These calculated values have been blurred a little, so none is exact

formula & space group & case & method & remark & result \\
\hline
hexagonal BN & - & interstitial W diffusion, 2+ charge state, unpaired electrons: 2 & approximate r²SCAN & - & migration barrier (within the (0 0 1) plane) 2.22 eV \\
ordered Hf$_{0.5}$Zr$_{0.5}$O$_{2}$ & Pc, #7 & pair made of an Al-on-Hf substitution and a Ta-on-Hf substitution (AlHf–TaHf), an ordered alloy & approximate HSE06 & - & transition level above valence band (+1/0) 0.95 eV \\
monoclinic ZrO$_{2}$ & - & pair made of a Ca-on-Zr substitution and a Ti-on-Zr substitution (CaZr–TiZr) & approximate HSE06 & the host may rearrange around Ca_Zr–Ti_Zr(0) & transition level above valence band (0/-2) 2.06 eV \\
zinc blende GaAs & - & pair made of a Se-on-As substitution and a Se-on-As substitution (SeAs–SeAs) & approximate HSE06 & - & binding energy (positive if they attract) (Fermi level at the valence band's top) -0.57 eV \\
monoclinic HfO2 & P21/c & S on O's site next to Ti on Hf's site & approximate HSE06 & S_O–Ti_Hf(+6) may not be converged; the host may rearrange around S_O–Ti_Hf(+6) & transition level above valence band (+6/+4) 1.09 eV \\
InGaZnO$_{4}$ & P2/m, #10 & pair made of an Al-on-Zn substitution and a Sn-on-Ga substitution (AlZn–SnGa), an ordered alloy & approximate HSE06 & - & binding energy (positive if they attract) (Al_Zn(+1) + Sn_Ga(+1) → Al_Zn–Sn_Ga(+2)) -0.18 eV \\
rutile SnO2 & P42/mnm & Sb on Sn's site next to a vacancy of Sn & approximate HSE06 & the host may rearrange around Sb_Sn–v_Sn(0); Sb_Sn–v_Sn can rearrange into a lower defect; the host may rearrange around v_Sn(-1); v_Sn can rearrange into a lower defect & binding energy (positive if they attract) (Sb_Sn(+1) + v_Sn(-1) → Sb_Sn–v_Sn(0)) 1.41 eV \\
diamond cubic Si & Fd$\bar{3}$m, #227 & substitutional S (SSi) & approximate HSE06 & - & transition level above valence band (+2/+1) 0.8 eV \\
cubic Y2O3 & Ia-3 & Hf on Y's site next to Si on Y's site & approximate HSE06 & - & transition level above valence band (0/-1) 5.71 eV \\
SiO2 & P3221 & C migration by the vacancy mechanism, α-quartz, on O's site, paired with a vacancy of O, charge 0, unpaired electrons: 2 & approximate r²SCAN & The r2SCAN search in the smaller supercell gave a path whose top lies 0.2 eV above this path's highest saddle in that same cell & migration barrier (in all three dimensions) 4.26 eV \\
α-Al2O3 & R-3c & Zn on Al's site & approximate HSE06 & - & transition level above valence band (0/-1) 0.82 eV \\
SiC & F-43m & Ag migration by the interstitial mechanism, 3C, charge +1 & approximate r²SCAN & - & migration barrier (in all three dimensions) 1.07 eV \\